Surrogate-model predictions

[ML-estimated HSE06] 3C-SiC (#216), nitrogen–vacancy pair moving on the silicon sublattice, q=-2: migration barrier = 4.4 eV
[estimated r²SCAN] corundum Al2O3 (#167), copper–vacancy pair moving on the aluminum sublattice, q=-4: migration barrier = 2.32 eV
[ML-HSE06] tetragonal ZrO2 (#137), migration of the silver interstitial, q=0: migration barrier = 1.25 eV
[ML-estimated r²SCAN] wurtzite AlN (#186), migration of the arsenic interstitial, q=+1: migration barrier = 1.21 eV
[ML-estimated r²SCAN] ZnTe (F-43m), P migration by the interstitial mechanism, zinc-blende, charge -1: migration barrier = 0.65 eV
[estimated r²SCAN] bulk 2H-WS2 (#194), migration of the bromine interstitial, q=-1: migration barrier = 1 eV
[surrogate r²SCAN] zinc-blende AlAs (#216), migration of the zinc interstitial, q=0: migration barrier = 0.76 eV
[ML-r²SCAN] polar orthorhombic HfO2 (#29), migration of the magnesium interstitial, q=0: migration barrier = 1.79 eV